Estimates, from a fitted model

Columns: ML-estimated C44 [GPa]; ML-estimated formation enthalpy per atom [eV/atom]; ML-estimated Young's modulus [GPa]; ML-estimated volume per atom [Å³]
NdW: 22.7 0.20 79 24
Ti0.96Zr0.04B1.97: 263 -1.1 567 8.7
ZrCa6S8: 37.5 -2.3 89 23
Be$_{2}$OS: 113 -2.1 224 10.4
Na$_{2}$Hf$_{3}$: 18.8 0.06 50 27